Estimates, from a fitted model

Columns: ML-estimated lattice constant a [nm]; ML-estimated shear modulus [GPa]; ML-estimated nanoindentation hardness [GPa]; ML-estimated bulk modulus B [GPa]
cubic Os2 P1 Yb1 (#225) = 0.634 73 9 207
cubic Cu1 Fe1 Li2 Na6 O6 (#225) = 0.752 31.5 3.1 64
P-62m Ni1.34Pd0.66Si = 0.635 69 5.4 185
trigonal Ca3Ta2Zn0.75Cd0.25O9 (#164) = 0.5435 68 9 148
Fm-3m Mn0.1Ni0.9Cl0.87 = 0.846 23.0 1.9 62
cubic Co1 Ge8 Ni3 (#221) = 0.5506 51 6.3 124
tetragonal Ba1 Pd3 (#123) = 0.4445 34.3 2.2 89
cubic La2Sn0.7Zr1.3O7 (#227) = 1.093 81 10 168
tetragonal Ag2 Co1 Fe1 O2 (#139) = 0.3671 40.4 3.5 123
cubic Ca3.09Sm0.91Bi3 (#220) = 0.946 24.9 2.1 42.7
rhombohedral Na4 Nb11 O30 (#166) = 0.5702 68 8 142
rhombohedral NaGaSn2Se0.6S5.4 (#166) = 0.764 15.4 1.9 28.5
cubic B18 Ce33 Ni13 Si34 (#229) = 0.6039 58 8 95
hexagonal Al1 C5 Si3 (#193) = 0.3663 140 22 190
R-3c LuS6Cl2.55F0.45 = 1.372 7.6 1.4 14.9
tetragonal Ca2 Li1 O6 Re1 (#87) = 0.5890 54 6.2 103
P41212 Ce4InSbS9 = 0.978 25.8 3.0 56
tetragonal Ag1 Ce1 O2 (#141) = 0.3812 31.9 4.5 102
cubic As1 Br1 Ca3 Se4 (#198) = 0.902 18.5 1.8 35.4
rhombohedral K0.15Cs0.85VF6 (#148) = 0.830 6.7 1.6 10.6
tetragonal Ca1 La1 O1 P1 (#129) = 0.4295 38.2 5.2 72
I-4 RbAs4F13 = 0.968 8.0 1.2 12.9
P-62m ZrRhPb = 0.753 51 4.5 136
tetragonal Cs1 F4 Si1 (#129) = 0.742 9.3 2.0 17.6
trigonal As2 Cd1 Cu1 Ga1 (#164) = 0.4160 30.6 3.3 65
hexagonal V2P0.89As0.11C (#194) = 0.3097 145 9 223
Pm-3m CsTmBr3 = 0.6147 9.8 1.0 21.0
tetragonal Fe1.8144Cu0.99PRu0.0756Pd0.12 (#82) = 1.010 64 6.9 157
cubic F6 In1 Li1 Rb2 (#225) = 0.754 24.4 1.6 41.3
tetragonal Nd2 O4 Pd1 (#122) = 0.4758 64 8 145
F-43m Al2Te8Hg5 = 0.722 15.3 0.8 36.5
hexagonal Ce23 Mg4 Pd7 (#186) = 1.120 15.0 1.4 35.7